| Formula | Symmetry | Method | Remark | Result |
|---|---|---|---|---|
| junction between In₀.₉₃₇₅Ga₀.₀₆₂₅P₀.₄₃₇₅Sb₀.₅₆₂₅ and AlSb grown on InAs(001) | - | ML-HSE06 + SOC | this method failed a lab check | valence-band edge of In₀.₉₃₇₅Ga₀.₀₆₂₅P₀.₄₃₇₅Sb₀.₅₆₂₅ above that of AlSb 0.18 eV |
| In₂ScRbKSb₆P (1̄11) surface | P1̄ | an ML model of the study of adsorption in HSE06+D4 (starting from r²SCAN's structures) | - | S* adsorption energy ΔE_ads (hybrid DFT, HSE06+D4) -0.96 eV |
| a-Zr₂Y₂O₇/MoS₂ monolayer interface | - | ML-r²SCAN with hybrid band edges | a learned potential made the glass; this method failed a lab check | electron injection barrier 2.91 eV |
| intermetallic LaMgBi | I4/mmm | ML-PBEsol | - | estimated bandgap energy 0.00 eV |